Estimates for ideal, clean interfaces

With ML-estimated r2SCAN+rVV10, we obtain for a NiSb2 (010)/AuZn (100) junction an ideal work of separation of 1.63 J m⁻². With ML-estimated r2SCAN+rVV10, we obtain for Pd-terminated PdCoO2 (0001) with a CuAu (101) overlayer (remark: this method has passed no lab check, and failed one on pairs that react) an ideal work of separation of 3.7 J m⁻². Calculations on Zn(0001) on TiSi(210) (FeB structure) with ML-estimated r2SCAN+rVV10 (remark: this method has passed no lab check, and failed one on pairs that react) yield an ideal work of separation of 1.91 J m⁻². Calculations on a NdSe (100)/LuS (100) junction with ML-estimated r2SCAN+rVV10 yield an ideal work of separation of 0.83 J m⁻². With ML-estimated r2SCAN+rVV10, we obtain for a SmSF (001)/AlNbO4 (20-1) junction an ideal work of separation of 0.51 J m⁻². Calculations on an YbHg (100)/Nb5B6 (010) junction with ML-estimated r2SCAN+rVV10 yield an ideal work of separation of 2.87 J m⁻². With ML-estimated r2SCAN+rVV10, we obtain for a Ru7B3 (10-10)/Tb (10-10) junction an ideal work of separation of 4.59 J m⁻². Calculations on a Bi2TeO5 (100)/t-HfO2 (100) junction with ML-estimated r2SCAN+rVV10 yield an ideal work of separation of 1.07 J m⁻². With ML-estimated r2SCAN+rVV10, we obtain for a Sb2Te (0001)/ScAs (100) junction an ideal work of separation of 0.59 J m⁻². With ML-estimated r2SCAN+rVV10, we obtain for a Ni2Si (100)/BiGaO3 (100) junction (remark: this method failed a lab check: work of separation) an ideal work of separation of 1.75 J m⁻². With ML-estimated r2SCAN+rVV10, we obtain for a TiSi (210)/Ti6O (10-10) junction an ideal work of separation of 3.58 J m⁻². With ML-estimated r2SCAN+rVV10, we obtain for I41/amd WB(001) on Pm-3m FeRh(110) an ideal work of separation of 4.63 J m⁻². Calculations on an AlN (10-10)/RuP2 (001) junction with ML-estimated r2SCAN+rVV10 yield an ideal work of separation of 2.39 J m⁻². Calculations on Fm-3m TbAs(100) on Pm-3m CuAu3(110) with ML-estimated r2SCAN+rVV10 yield an ideal work of separation of 1.75 J m⁻². Calculations on La(001) on HfN(110) (rock salt structure) with ML-estimated r2SCAN+rVV10 (remark: this method has passed no lab check, and failed one on pairs that react) yield an ideal work of separation of 2.96 J m⁻². Calculations on a BaO (100)/LaCuOS (101) junction with ML-estimated r2SCAN+rVV10 yield an ideal work of separation of 1.02 J m⁻². Calculations on a Co2Si (100)/Al2TiO5 (011) junction with ML-estimated r2SCAN+rVV10 (remark: this method failed a lab check: work of separation) yield an ideal work of separation of 1.43 J m⁻². With ML-estimated r2SCAN+rVV10, we obtain for R-3m LiPb(11-20) on P-3m1 TiSe2(0001) an ideal work of separation of 0.81 J m⁻². With ML-estimated r2SCAN+rVV10, we obtain for a LaPb3 (100)/Hf (10-10) junction an ideal work of separation of 2.31 J m⁻². Calculations on a PdHg (101)/LuVO4 (100) junction with ML-estimated r2SCAN+rVV10 (remark: this method failed a lab check: work of separation) yield an ideal work of separation of 0.55 J m⁻². With ML-estimated r2SCAN+rVV10, we obtain for a TiTc (100)/TiRu (100) junction an ideal work of separation of 7.57 J m⁻². Calculations on corundum-structured Ga2O3 (0001) with a Zn (0001) overlayer with ML-estimated r2SCAN+rVV10 (remark: this method failed a lab check: a work of adhesion's change between two substrates) yield an ideal work of separation of 1.15 J m⁻². With ML-estimated r2SCAN+rVV10, we obtain for Pm-3m ZrRu(110) on Cmcm ScGe(001) an ideal work of separation of 2.79 J m⁻². Calculations on R-3 MgPSe3(0001) on P-3m1 La2O2S(0001) with ML-estimated r2SCAN+rVV10 yield an ideal work of separation of 0.29 J m⁻². With ML-estimated r2SCAN+rVV10, we obtain for a TaB2 (0001)/CdCl2 (0001) junction (remark: this method failed a lab check: work of separation) an ideal work of separation of 0.62 J m⁻². With ML-estimated r2SCAN+rVV10, we obtain for Fm-3m PbS(111) on P-3m1 SrZn2As2(0001) an ideal work of separation of 0.63 J m⁻². With ML-estimated r2SCAN+rVV10, we obtain for HfSiO4 (101) with a Sr (111) overlayer (remark: this method failed a lab check: a work of adhesion's change between two substrates) an ideal work of separation of 1.41 J m⁻². Calculations on R-3m Ba2PCl(10-14) on P42/mnm NiF2(100) with ML-estimated r2SCAN+rVV10 yield an ideal work of separation of 0.84 J m⁻². With ML-estimated r2SCAN+rVV10, we obtain for a Mg (10-10)/Zr2Ni (211) junction an ideal work of separation of 2.22 J m⁻². With ML-estimated r2SCAN+rVV10, we obtain for Fd-3m HfW2(111) on P63/mmc Mg(0001) an ideal work of separation of 3.65 J m⁻². Calculations on P-6m2 ZrTe(10-11) on Pm-3m HoTl(110) with ML-estimated r2SCAN+rVV10 yield an ideal work of separation of 2.15 J m⁻². Calculations on a Sc5Ge3 (10-10)/Ba2NF (10-14) junction with ML-estimated r2SCAN+rVV10 (remark: this method failed a lab check: work of separation) yield an ideal work of separation of 1.55 J m⁻².